# Predictions of a model fitted to DFT (not first-principles results)

We ran ML-r²SCAN+rVV10 shifted to the HSE06 gap on K₃LiCe₂S₆ (space group C2/m) and found that its birefringence at 589 nm is 0.32.